Compound  Symmetry  Case  Method  Remark  Result
Mg2CaSb2  P-3m1, No. 164  missing Sb atom  ML-DD-RSH-CAM  further charges may be stable  transition level above valence band (+1/0) 1.37 eV
ZrOs/4H-SiC(000-1) stack  -  -  ML-r²SCAN  -  interface energy 2.07 J/m²
melt-quenched amorphous silicon aluminum yttrium oxynitride (Al/(Si+Al+Y) = 0.2, Y/(Si+Al+Y) = 0.04, N/(N+O) = 0.06)  -  -  ML-HSE06  a learned potential made the glass  predicted gap with tail states 5.34 eV
Cr7Ca7TeS23  P2_1/c, No. 14  missing S atom  ML-DD-RSH-CAM  further charges may be stable  transition level above valence band (+1/0) 0.82 eV